Properties predicted by machine learning for real and hypothetical materials (not first-principles results):

formula & symmetry & case & theory & remark & result \\
\hline
FeGe2 & P21/m & - & ML-r2SCAN, quasi-harmonic to first order & - & mean linear thermal expansion at 300 K by r2SCAN 13.9 10⁻⁶/K \\
amorphous SiO$_2$/HfO$_2$ gate stack with 75% Nb–25% Ti oxide dipole layer & - & - & ML-r2SCAN & a learned potential made the glass; this method failed a lab check; the HfO2 is largely crystalline & threshold shift -0.199 V \\
Li$_2$AlCrO$_4$ & P2/m, no. 10 & - & ML-r2SCAN+U & - & electron effective mass 3.5 electron masses \\
Cs$_2$RbCuWTeS$_4$ & P2$_1$/m, no. 11 & - & ML-r2SCAN & - & formation energy -1.01 eV per atom \\
Zr$_3$Ti$_8$NbPt$_2$ & F-43m, no. 216 & (110) face & ML-r2SCAN & - & work function 3.64 eV \\
glassy titanium-calcium (59 at.% Ti and 41 at.% Ca) & - & - & ML-r2SCAN & a learned potential made the glass & density 2.70 g/cm³ \\
KLaO$_2$ & R-3m, no. 166 & neutral vacant K site, μ_K at the K-rich limit & ML-r2SCAN & - & formation energy 3.92 eV \\
Hf4Zr2Au3N3 & Cm & - & ML-r2SCAN & - & plasma frequency 2.89 eV \\
ordered CdTe$_{0.75}$Se$_{0.25}$ & R3m, no. 160 & S-for-Se substitution & ML-HSE06 & further charges may be stable & transition level above valence band (0/-1) 1.71 eV \\
SrBe2As2 & Pnma & Be migration by the interstitial mechanism, charge: 2, path: the easiest & ML-r2SCAN+rVV10 on a learned potential's paths & - & migration barrier 0.53 eV \\
Co$_2$Bi$_2$Rh$_2$Se$_5$ & P222, no. 16 & - & ML-r2SCANh & - & formation energy -0.40 eV per atom \\
NiAl$_3$Ge & R3m, no. 160 & neutral vacant Al site, μ_Al at the Al-rich limit & ML-r2SCAN & - & formation energy 1.59 eV \\
Si-Al-Nb-Ga-O glass (cation ratio Si:Al:Nb:Ga = 58:29:8:5) & - & - & ML-r2SCAN with HSE06's shift & a learned potential made the glass; this method failed a lab check & estimated Tauc gap 4.82 eV \\
Ba3SrY4Ag4S12 & Cm & (11-3) surface, from the bulk band edges & ML-r2SCAN+rVV10 & - & ionization energy 4.67 eV \\
Cu$_3$Al$_2$ & P-3m1, no. 164 & - & ML-r2SCAN & - & bulk modulus 134 GPa \\
GeO2 & Fd-3m & (210) surface, from the bulk band edges & ML-HSE06 & - & ionization energy 9.56 eV \\